Surrogate-model predictions

compound & method & remark & work of separation [J m⁻²] \\
\hline
Nb (110) on top of Zr-terminated ZrB$_2$ (0001) & ML-predicted r²SCAN+rVV10 & this method has passed no lab check, and failed one on pairs that react & 4.31 \\
cubic ScB$_{12}$ (110)/orthorhombic inverse perovskite Sr$_3$SiO (100) interface & ML-predicted r²SCAN+rVV10 & this method failed a lab check: work of separation & 1.95 \\
B2 PrCd (111)/cubic LaSb (100) interface & ML-predicted r²SCAN+rVV10 & - & 1.28 \\
cubic TiIr$_3$ (110)/orthorhombic Ca$_3$GeO (121) interface & ML-predicted r²SCAN+rVV10 & this method failed a lab check: work of separation & 2.63 \\
tetragonal SrO$_2$ (001)/orthorhombic CaSnO$_3$ (010) interface & ML-predicted r²SCAN+rVV10 & - & 0.83 \\
t-ZrO$_2$ (101)/monoclinic HgCdO$_2$ (100) interface & ML-predicted r²SCAN+rVV10 & - & 1.64 \\
cubic KMgF$_3$ (110)/orthorhombic ScAlN$_2$ (010) [wurtzite (10-10)] interface & ML-predicted r²SCAN+rVV10 & - & 1.21 \\
cubic HfW$_2$ (111)/hexagonal TaSi$_2$ (10$\bar{1}$0) interface & ML-predicted r²SCAN+rVV10 & - & 5.01 \\
rhombohedral TlBiTe$_2$ (10$\bar{1}$4)/α-CaF$_2$ (110) interface & ML-predicted r²SCAN+rVV10 & - & 0.34 \\
hexagonal ScTe (10$\bar{1}$0)/hexagonal NbAu$_2$ (10$\bar{1}$0) interface & ML-predicted r²SCAN+rVV10 & - & 1.41 \\
Au (001) on top of LaScO$_3$ (100) & ML-predicted r²SCAN+rVV10 & this method failed a lab check: a work of adhesion's change between two substrates & 1.07 \\
inverse perovskite Ti$_3$InN (100)/rhombohedral Sr$_2$NI (0001) interface & ML-predicted r²SCAN+rVV10 & this method failed a lab check: work of separation & 0.31 \\
hexagonal Ho (0001)/tetragonal TaAs (101) interface & ML-predicted r²SCAN+rVV10 & - & 3.75 \\
Pnnm CuSe2(101) on I-42m Cu2CdSnTe4(001) & ML-predicted r²SCAN+rVV10 & this method failed a lab check: work of separation & 0.55 \\
bct In (101)/cubic GaSb (111)A interface & ML-predicted r²SCAN+rVV10 & this method failed a lab check: work of separation & 1.02 \\
I4/mcm CoSn2(101) on C2/c YNbO4(010) & ML-predicted r²SCAN+rVV10 & this method failed a lab check: work of separation & 0.36 \\
I4/mcm Hf2Ge(112) on P63/mmc Ti3SiC2(0001) & ML-predicted r²SCAN+rVV10 & - & 4.36 \\
B2 TbZn (110)/cubic NiAl (111) interface & ML-predicted r²SCAN+rVV10 & - & 3.16 \\
Pm-3m Cu3Au(111) on R-3c Al2O3(01-12) & ML-predicted r²SCAN+rVV10 & this method failed a lab check: work of separation & 1.25 \\
I-42d CuInSe2(101) on Pm-3m Sr3BiN(110) & ML-predicted r²SCAN+rVV10 & - & 1.04 \\
cubic PdCu$_3$ (110)/rhombohedral RbYS$_2$ (10$\bar{1}$4) interface & ML-predicted r²SCAN+rVV10 & this method failed a lab check: work of separation & 1.08 \\
L12 ScRh$_3$ (110)/trirutile-type Bi$_2$MgO$_6$ (110) interface & ML-predicted r²SCAN+rVV10 & this method failed a lab check: work of separation & 4.92 \\
trigonal Ti$_2$O (01$\bar{1}$1)/cubic ZnSe (100) interface & ML-predicted r²SCAN+rVV10 & this method failed a lab check: work of separation & 1.67 \\
cubic RbAu (110)/orthorhombic KO (110) interface & ML-predicted r²SCAN+rVV10 & - & 0.43 \\
Pnma HfSi(110) on P63/mmc V2AlC(0001) & ML-predicted r²SCAN+rVV10 & - & 3.92 \\
Fm-3m Pd(100) on Cmcm InVO4(010) & ML-predicted r²SCAN+rVV10 & this method failed a lab check: work of separation & 1.41 \\
Im-3m Fe(110) on P-62m Pt2Ge(10-11) & ML-predicted r²SCAN+rVV10 & - & 3.63 \\
P42/nmc HfO2(100) on F-43m YNiSb(110) & ML-predicted r²SCAN+rVV10 & - & 2.01 \\
trigonal ZrS$_2$ (0001)/cubic SiC$_2$N$_4$ (111) interface & ML-predicted r²SCAN+rVV10 & - & 0.44 \\
Fm-3m Rh(100) on Pm-3m TiRu(110) & ML-predicted r²SCAN+rVV10 & - & 5.48 \\
tetragonal SnO$_2$ (101)/rhombohedral MoS$_2$ (0001) interface & ML-predicted r²SCAN+rVV10 & - & 0.43 \\
WC-type ZrTe (10$\bar{1}$1)/trigonal MgCl$_2$ (0001) interface & ML-predicted r²SCAN+rVV10 & this method failed a lab check: work of separation & 0.37 \\